Surrogate-model predictions for possibly hypothetical materials:

We ran ML-r2SCANh on triclinic Sr$_{8}$Cr$_{7}$MoO$_{32}$ (P1, no. 1) and found that its clamped-ion dielectric permittivity ε(∞) is 3.21.
We ran ML-DFT-r2SCAN on hexagonal Ca$_{2}$Sn (P$\bar{6}$2m, no. 189) and found that its clamped-ion dielectric permittivity ε(∞) is 15.3.
When BiSiF7 (Cmc21) is calculated with ML-DFT-r2SCAN, the clamped-ion dielectric permittivity ε(∞) is 2.48.
When hexagonal YbRe$_{3}$O$_{12}$ (P6$_{3}$/m, no. 176) is calculated with ML-DFT-HSE06, the clamped-ion dielectric permittivity ε(∞) is 2.82.
When rhombohedral BaTiCl$_{3}$F$_{3}$ (R$\bar{3}$, no. 148) is calculated with ML-DFT-r2SCAN, the clamped-ion dielectric permittivity ε(∞) is 3.19.
We ran ML-DFT-HSE06 on triclinic C$_{18}$H$_{28}$Br$_{2}$O$_{2}$ (P1, no. 1) and found that its clamped-ion dielectric permittivity ε(∞) is 2.60.
When monoclinic KLa$_{5}$C$_{2}$Br$_{5}$Cl$_{5}$ (P2$_{1}$/c, no. 14) is calculated with ML-DFT-r2SCAN, the r2SCAN high-frequency relative permittivity is 4.32.
When tetragonal Zn$_{2}$SiSe$_{4}$ (I$\bar{4}$2m, no. 121) is calculated with ML-DFT-r2SCAN, the r2SCAN high-frequency relative permittivity is 6.05.
We ran ML-r2SCAN+U and HSE06 on Mg2CrTaO6 (P21/m) and found that its clamped-ion dielectric permittivity ε(∞) is 4.31.
When trigonal Y$_{2}$BeO$_{4}$ (P$\bar{3}$m1, no. 164) is calculated with ML-DFT-r2SCAN, the r2SCAN high-frequency relative permittivity is 3.71.
We ran ML-r2SCAN and r2SCAN+rVV10 on trigonal Nb$_{3}$OBr$_{7}$ (P3m1, no. 156) and found that its clamped-ion dielectric permittivity ε(∞) is 6.04.
When tetragonal Zr$_{2}$TiIr$_{3}$Bi$_{3}$ (I$\bar{4}$m2, no. 119) is calculated with ML-DFT-HSE06, the clamped-ion dielectric permittivity ε(∞) is 17.4.
We ran ML-DFT-r2SCAN on cubic Mg$_{2}$SnO$_{4}$ (Fd$\bar{3}$m, no. 227) and found that its clamped-ion dielectric permittivity ε(∞) is 3.48.
We ran ML-DFT-HSE06 on CaC2O4N4H6 (P21/c) and found that its clamped-ion dielectric permittivity ε(∞) is 2.52.
We ran ML-DFT-HSE06 on hexagonal RbZnBe$_{3}$F$_{9}$ (P$\bar{6}$c2, no. 188) and found that its clamped-ion dielectric permittivity ε(∞) is 1.86.
When Ra4P2O (P-62m) is calculated with ML-DFT-HSE06, the clamped-ion dielectric permittivity ε(∞) is 6.91.